{"formula": "Y-V-Ga-Ni compound YV₃Ga₄Ni₃", "sg": "Pm3̄m, cubic", "xc": "ML-r²SCAN", "Re(ε) at 633 nm": 3.1}
{"formula": "palladium tin arsenide (Pd₄SnAs)", "sg": "Pnma, orthorhombic", "xc": "ML-r²SCAN", "Re(ε) at 633 nm": -4.2}
{"formula": "LaBiAs3", "sg": "Pbca", "xc": "ML-r²SCAN", "Re(ε) at 633 nm": 5.9}
{"formula": "Sr-Ca-Rh compound SrCa₃Rh", "sg": "P4/n, tetragonal", "xc": "ML-r²SCAN", "Re(ε) at 633 nm": -5.3}
{"formula": "TiSrSe₂S", "sg": "P4/mmm, tetragonal", "xc": "ML-r2SCAN+rVV10", "Re(ε) at 633 nm": 6.6}
{"formula": "Al-Au-In compound AlAuIn₃", "sg": "I4mm, tetragonal", "xc": "ML-r²SCAN", "Re(ε) at 633 nm": -23.1}
{"formula": "La-Zn-Tc compound La₂ZnTc", "sg": "Fm3̄m, cubic", "xc": "ML-r²SCAN", "Re(ε) at 633 nm": -2.5}
{"formula": "aluminum manganese arsenide (AlMn₂As)", "sg": "Pmm2, orthorhombic", "xc": "ML-r²SCAN", "Re(ε) at 633 nm": 4.2}
{"formula": "barium gold iridium silicide (BaAuIr₂Si)", "sg": "P4/nmm, tetragonal", "xc": "ML-r²SCAN", "Re(ε) at 633 nm": 1.0}
{"formula": "Ca-Zn compound Ca₄Zn₅", "sg": "P6₃/mcm, hexagonal", "xc": "ML-r²SCAN", "Re(ε) at 633 nm": -12.7}
{"formula": "Mg2Rh4Zn5", "sg": "Fmmm", "xc": "ML-r²SCAN", "Re(ε) at 633 nm": -4.4}
{"formula": "barium yttrium carbide (Ba₇Y₄₃C)", "sg": "Pm3̄m, cubic", "xc": "ML-r²SCAN", "Re(ε) at 633 nm": -2.6}
{"formula": "La2YZnGe3", "sg": "Cmmm", "xc": "ML-r²SCAN", "Re(ε) at 633 nm": 4.9}
{"formula": "Ca-Bi-Pd-Au compound Ca₅BiPdAu₅", "sg": "P4/mmm, tetragonal", "xc": "ML-r²SCAN", "Re(ε) at 633 nm": -6.9}
{"formula": "Sc-Mg-V compound Sc₂MgV", "sg": "Fm3̄m, cubic", "xc": "ML-r²SCAN", "Re(ε) at 633 nm": 2.0}
{"formula": "barium silver indium antimonide (Ba₂Ag₄In₃Sb)", "sg": "P4̄m2, tetragonal", "xc": "ML-r²SCAN", "Re(ε) at 633 nm": -8.7}
{"formula": "AuSb2Te", "sg": "P2/m", "xc": "ML-r²SCAN", "Re(ε) at 633 nm": -32.4}
{"formula": "Zr3Rh4Sn2", "sg": "C2/m", "xc": "ML-r²SCAN", "Re(ε) at 633 nm": 9.1}
{"formula": "Ta-Rh compound TaRh₃", "sg": "Immm, orthorhombic", "xc": "ML-r²SCAN", "Re(ε) at 633 nm": 5.9}
{"formula": "Y-Zn-Fe-Ni compound Y₄Zn₂Fe₃Ni₃", "sg": "Pmm2, orthorhombic", "xc": "ML-r²SCAN", "Re(ε) at 633 nm": -4.0}
{"formula": "calcium rhodium zinc germanide (Ca₂RhZn₃Ge₄)", "sg": "P2/m, monoclinic", "xc": "ML-r²SCAN", "Re(ε) at 633 nm": -3.0}
{"formula": "B₃ZnGa", "sg": "Cmcm, orthorhombic", "xc": "ML-r²SCAN", "Re(ε) at 633 nm": 4.0}
{"formula": "lanthanum nickel germanide (La₃NiGe₂)", "sg": "Pnma, orthorhombic", "xc": "ML-r²SCAN", "Re(ε) at 633 nm": 5.0}
{"formula": "Ca3Ni8Sn4", "sg": "P63mc", "xc": "ML-r²SCAN", "Re(ε) at 633 nm": -4.9}